According to ML-r2SCAN, an isolated Ni solute atom in palladium has a solution energy referenced to the solute's elemental chemical potential of 0.0 eV.
According to ML-r2SCAN+rVV10, a neutral Te monovacancy (VTe) in Ca<sub>12</sub>Al<sub>8</sub>Cd<sub>6</sub>In<sub>2</sub>Te<sub>9</sub>As<sub>16</sub> [No. 164] (Te-rich growth conditions) has a formation energy of 3.2 eV.
At the ML model of the study of a defect (r2SCAN, against HSE06's band edges) level, the Rh interstitial (Rh<sub>i</sub>) in AuInSi<sub>2</sub>P<sub>4</sub> [No. 121] (remark: further charges may be stable) shows a ΔE<sub>f</sub> of the defect at midgap under optimal growth conditions for its formation of 2.8 eV.
At the ML-r2SCAN level, Ga<sub>2</sub>AsSb (001) covered by ZrRh<sub>3</sub> shows an interface energy per unit area of 0.2 J m⁻².
According to ML-r2SCAN+rVV10, Ta<sub>3</sub>B<sub>2</sub> (111) [P4/mbm] on CuGaO<sub>2</sub> (01-12) [R-3m], lattice match 2 (remark: this method failed a lab check) has a work per unit area to separate the interface into two free surfaces of 2.5 J m⁻².
According to ML-r2SCAN and PBEsol+U, La<sub>10</sub>Mn<sub>6</sub>Cu<sub>4</sub>S<sub>10</sub>O<sub>15</sub> [No. 38] has an ε<sub>∞</sub> of 7.1.
At the ML-r2SCAN level, the (111) surface of Fr2Zn5As4 [Cmcm] shows a γ<sub>surf</sub> of 0.4 J m⁻².
At the ML-r2SCAN level, ScZr<sub>2</sub>O<sub>4</sub>N [No. 63] shows an average LTC at 300 K excluding isotope scattering, from r2SCAN Boltzmann transport calculations of 12 W m-1 K-1.
At the ML-r2SCAN level, Ca<sub>6</sub>Mg<sub>3</sub>Nb<sub>2</sub>AlAu [No. 10] shows a shear modulus of 18 GPa.
According to ML-r2SCAN, CaAu<sub>7</sub> [No. 12] has a predicted bandgap energy of 0.0 eV.
At the ML-r2SCAN+rVV10 with HSE06 band edges level, AgYTe<sub>2</sub> (100) [P-42<sub>1</sub>m] with a BN (0001) [P6<sub>3</sub>/mmc] overlayer shows a ΔE<sub>v</sub> (BN relative to AgYTe<sub>2</sub>) of -0.7 eV.
According to ML-r2SCAN+rVV10, glassy Mo<sub>0.38</sub>H<sub>0.62</sub> (ρ = 1.693 g/cm³) (remark: a learned potential made the glass) has a tensile modulus of 114 GPa.